Crystal & Space group & Case & Functional & Remark & Result \\
\hline
HfZrTiO6 & C2 & - & ML-r²SCAN & - & mean lattice thermal conductivity with one isotope of each element at 300 K by the Boltzmann equation in r2SCAN 4.2 W/(m K) \\
Sm3SbS3 & C2/m & - & ML-r²SCAN & - & shear modulus 35.8 GPa \\
W$_3$Se$_4$ & I$\bar{4}$2d & tungsten–selenium anti-site defect pair, charge: 0 & ML-r²SCAN & - & energy to exchange two nearby atoms 6.07 eV \\
La$_2$AgF$_8$ (101) & C2/m & from the bulk band edges & ML-r²SCAN & - & ionization potential 7.32 eV \\
Hg$_2$P$_2$O$_7$·2H$_2$O & P$\bar{1}$ & silver on the mercury site & ML-r2SCAN with HSE06 band edges & further charges may be stable & transition level above valence band (+1/0) 0.56 eV \\
Sc5Al2Se2 & Cmce & - & ML-r2SCAN+rVV10 & - & bulk modulus 78 GPa \\
K$_2$NpBr$_4$Cl$_2$ & C2/m & - & ML-HSE & - & estimated band gap 3.15 eV \\
Ba$_2$GeS$_4$ & P2$_1$/m & - & ML-r2SCAN+rVV10 & without LO-TO splitting & highest zone-center phonon frequency 412 cm⁻¹ \\